Machine-learning estimates for materials that may not exist (not simulated directly).

With ML-r2SCAN, we obtain for cubic GaSn3 (space group Pm-3m) a G of 7.9 GPa.
Calculations on a RhTe (10-10)/GdInO3 (10-10) stack with ML-r2SCAN+rVV10 with HSE06 band edges (remark: this method failed a lab check; 4f levels left out) yield an electron barrier height of 1.18 eV.
With ML-r2SCAN+rVV10, we obtain for the (10-1) surface of Cs5InTe3 (space group P1) (from the bulk band edges) a VBM depth below vacuum of 2.71 eV.
With ML-r2SCAN+rVV10 with HSE06 band edges, we obtain for CuZn (110) on rhombohedral perovskite-structured LaAlO3 (10−10) an electron barrier height of 1.87 eV.
Calculations on monoclinic NiTeO4 (space group P21/c) with ML-r2SCAN yield a G of 94 GPa.
Calculations on Ti9Cr3S14 (space group P4/nmm) with ML-r2SCAN yield a G of 63 GPa.
With ML-r2SCAN, we obtain for HfSiO4 covered by largely disordered LuPt (remark: a learned potential made the glass; this method failed a lab check) an effective gate work function φ_m,eff of 3.83 eV.
With ML-r2SCAN+rVV10, we obtain for amorphous Sn55Ta26Ga19 oxide (remark: a learned potential made the glass) a density ρ of 6.79 g/cc.
With ML-r2SCAN+rVV10, we obtain for a neutral missing selenium atom in tetragonal SrSbSe2F (space group P4/nmm) (under selenium-rich conditions) an E_f of 1.50 eV.
Calculations on Zn3BeSe4 (space group R3m) with ML-r2SCAN+rVV10, quasi-harmonic to first order yield a direction-averaged linear expansion coefficient α_L(300 K) computed with the r2SCAN functional of 7.6 ×10⁻⁶ K⁻¹.
Calculations on an amorphous SiO2/HfO2 stack with a layer of boron oxide at a cation areal density of 3.6×10¹⁴ cm⁻² with ML-r2SCAN (remark: a learned potential made the glass; this method failed a lab check; the HfO2 is largely crystalline) yield a V_t shift of -0.140 V.
With ML-r2SCAN, we obtain for amorphous SiO2/HfO2 with a mixed-oxide dipole layer (50% Ga, 50% Li) (remark: a learned potential made the glass; this method failed a lab check; the HfO2 is largely crystalline) a V_t shift of -0.529 V.
Calculations on triclinic Ca3Y2Al4Si3O18 (space group P-1) with ML-r2SCAN yield a high-frequency dielectric constant of 2.97.
With an ML model of a dielectric-dependent hybrid + SOC, we obtain for BaSnO3/CaSnO3 on K0.5Ag0.5Ta0.25Nb0.75O3(001) (remark: this method failed a lab check) an electron barrier from BaSnO3 into CaSnO3 of 1.13 eV.
Calculations on a PbTiO3/KNb0.5Sb0.5O3 heterostructure, (001) orientation, at the in-plane lattice constant of CaSnO3 with an ML model of a dielectric-dependent hybrid + SOC (remark: this method failed a lab check) yield a hole barrier from PbTiO3 into KNb0.5Sb0.5O3 of 1.58 eV.
Calculations on monoclinic C13H13N3Mg2 (space group P21) with ML-r2SCAN+rVV10 yield a predicted E_gap of 3.26 eV.
With ML-r2SCAN, we obtain for Sc16Bi2Te3As4 (space group P-62m) a room-temperature resistivity of 98 μΩ·cm.
With ML-r2SCAN, we obtain for the (132) surface of MgZn2Se3 (space group Imm2) a surface formation energy of 0.46 J m-2.
Calculations on non-crystalline TaSiOx (Ta:Si = 75:25) with ML-r2SCAN (remark: a learned potential made the glass) yield an ε_s of 13.2.
With ML-r2SCAN, we obtain for trigonal LaScAg2Sn2(01-11) (space group P3m1) a work function φ of 3.66 eV.
Calculations on orthorhombic CsNb2S4(010) (space group Pnnm) with ML-r2SCAN+rVV10 yield a work function φ of 1.36 eV.
Calculations on monoclinic LaPAsI3 (space group P21/m) with ML-r2SCAN+rVV10 yield a G of 9.6 GPa.
Calculations on orthorhombic Ba7HfAg28SnS24 (space group Cmcm) with ML-HSE06 yield a predicted E_gap of 1.44 eV.
With ML-HSE06 + SOC, we obtain for Si0.90625Ge0.09375/GaAs on Ge(001) (remark: this method failed a lab check) a hole barrier from Si0.90625Ge0.09375 into GaAs of -0.01 eV.
With ML-r2SCAN, we obtain for SiO2 covered by Ni3Ti (remark: a learned potential made the glass; this method failed a lab check) an effective gate work function φ_m,eff of 4.19 eV.
With ML-HSE06, we obtain for Sr2MnAlO5 (space group Ima2) a predicted E_gap of 2.63 eV.
With ML-r2SCAN+U, with HSE06's ε∞, we obtain for rhombohedral Y6SbO12 (space group R-3) a total (electronic + ionic) dielectric constant of 16.3.
With ML-r2SCAN, we obtain for monoclinic KCr5S8(010) (space group C2/m) (from the bulk band edges) a VBM depth below vacuum of 5.46 eV.
Calculations on interstitial O in C9H10BrNO (space group Cc) (in the growth that favours it most) with ML-r2SCAN with HSE06 band edges (remark: further charges may be stable) yield an E_form (E_F at midgap) of 1.94 eV.
With ML-r2SCAN+U, we obtain for wolframite-type NaScW2O8 an effective mass (holes) of 4.4 mₑ.
Calculations on monoclinic LuTa3O9(10-2) (space group P21/m) with ML-r2SCAN+rVV10 yield a VBM depth below vacuum of 7.22 eV.
With ML-r2SCAN on a learned potential's paths, we obtain for v_N migration in tetragonal TaSnN (space group P4/nmm) (path: the easiest) a migration energy of 1.73 eV.